# A fitted model's guesses for materials that may not exist (not simulated directly)

According to ML-r2SCAN+rVV10 with HSE06 band edges, a film of cubic TiN(100) on palmierite-type Ba₃P₂O₈(0001) (remark: this method failed a lab check) has a Schottky barrier Φn of 2.87 eV. At the ML-r2SCAN level, 70.9HfO₂-23.3SrO-5.8La₂O₃ glass (mol%) (remark: a learned potential made the glass) shows a zero-frequency dielectric constant of 17.7. According to ML-HSE06 on a learned potential's paths, interstitial Mg (Mgᵢ) diffusion in hexagonal MgGeO₃ [P6₃/mmc] (ion charge: 3, path: the easiest) has an E_mig of 0.97 eV. According to ML-r2SCAN+rVV10 with HSE06 band edges, Sc₂O₃(110) covered by TiAl(101) has a Schottky barrier Φn of 1.42 eV. According to ML-HSE06, orthorhombic SrSb₂O₆ [Cmcm] has an estimated Eg of 3.72 eV. According to ML-r2SCAN with HSE06's shift, amorphous Si54Ga46 oxide (remark: a learned potential made the glass; this method failed a lab check) has an estimated optical band gap Eg from the Tauc plot of 4.64 eV. According to ML-r2SCAN+rVV10 with HSE06 band edges, tetragonal CsN₃(110)/stannite-type Cu₂CdSnTe₄(001) has a valence band offset (CsN₃ relative to Cu₂CdSnTe₄) of -1.23 eV. According to ML-r2SCAN+rVV10, LaInS3 [Cmc21] (remark: without LO-TO splitting) has a highest phonon wavenumber at q = 0 (without LO–TO splitting) of 341 1/cm. At the ML-HSE06, on the structure from r2SCAN level, trigonal SnYO₂N [P3m1] shows a high-frequency dielectric constant (HSE06) of 4.71. According to ML-r2SCAN with HSE06 band edges, Si(110) with a Sc₅Si₃ overlayer, with Be segregation (remark: this method failed a lab check) has a Schottky barrier Φn of 0.30 eV. According to ML-r2SCAN, a (010)-oriented surface of monoclinic InNaTeS [Cc] has an ionization potential of 5.61 eV. According to ML-r2SCAN, a (20-21)-oriented surface of hexagonal RuZr₆Ge₂ [P-62m] has an E_vac − EF of 3.75 eV. At the ML-r2SCAN+U level, NaLi2Ni(CO3)(PO4) [P-1] shows an estimated Eg of 4.23 eV. At the ML-r2SCAN level, orthorhombic CrO₂ [Pnnm] shows a room-temperature resistivity of 52 μΩ-cm. At the ML-r2SCAN level, 56ZrO₂-44ZnO glass (mol%) (remark: a learned potential made the glass) shows a zero-frequency dielectric constant of 20.5. At the ML-r2SCAN+rVV10 level, amorphous Hf80Ge20 oxide (remark: a learned potential made the glass) shows a modulus of elasticity of 133 GPa. According to ML-r2SCAN+rVV10 with HSE06 band edges, trigonal SrGeTeO₆(11-20)/rhombohedral CuGaO₂(11-20) has a valence band offset (SrGeTeO₆ relative to CuGaO₂) of -2.92 eV. According to ML-HSE06, triclinic AlPSe₃S [P1] has an estimated Eg of 2.45 eV. At the ML-r2SCAN+rVV10 level, bilayer SiP (remark: this method failed a lab check) shows a separation energy per unit area of 0.255 J m-2. According to ML-r2SCAN+rVV10, amorphous Si40Fe25La19B16 oxide (remark: a learned potential made the glass) has a formation energy relative to the pure elements of -2.91 eV/atom. According to ML-r2SCAN with HSE06 band edges, Si(111) with an YCu₂ overlayer (remark: this method failed a lab check) has a Schottky barrier Φn of 0.30 eV. According to ML-r2SCAN+rVV10, orthorhombic PtSi(011) on a trigonal SiO₂(10-10) substrate (remark: this method failed a lab check) has a work of separation per unit area of 2.43 J m-2. At the ML-HSE06 level, amorphous As27Sb6Si53Se14 (remark: a learned potential made the glass) shows an estimated E_gap (excl. tail states) of 1.87 eV. According to ML-r2SCAN+rVV10, 49.6HfO₂-21.3La₂O₃-20.6Nb₂O₅-8.5SiO₂ glass (mol%) (remark: a learned potential made the glass) has a formation energy relative to the pure elements of -3.46 eV/atom.